Estimates, from a fitted model

Columns: ML-estimated Debye temperature θ_D [kelvin]; ML-estimated melting temperature T_m [kelvin]; ML-estimated enthalpy of formation [eV/atom]; ML-estimated incompressibility [GPa]
GdYW₂O is 270, 2065, -1.0, 133
TiAlPd2 is 260, 1727, -0.70, 155
Fe5As4Pd2 is 260, 1081, -0.24, 119
Sr₂CuTe₀.₀₈W₀.₉₂O₆ is 360, 1938, -2.5, 140
Na₁.₃Al₀.₉₈Ga₀.₀₁₄Si₀.₇ is 350, 896, -0.14, 33.5
Cr₀.₉₀₄Ta₃.₈₈Nb₀.₁₂S₈ is 320, 1749, -1.2, 93
NaCu₃Si₄O₁₂ is 490, 1353, -2.4, 76
GePt₂ is 240, 1487, -0.39, 198
Hg₂SiO₄ (R3̄, rhombohedral) is 230, 1057, -1.6, 92
Sm₀.₂Y₀.₈ is 200, 1419, -0.05, 39.2
NdN3 is 330, 1232, -0.55, 79
MgNiSb is 350, 1370, -0.41, 91
PdSn₂As₂ is 240, 869, -0.30, 87
SrGaP is 320, 1402, -0.8, 52
CSiTa₂ is 410, 2583, -0.61, 257
V₂Fe₀.₅Au₀.₅ is 380, 1637, -0.09, 204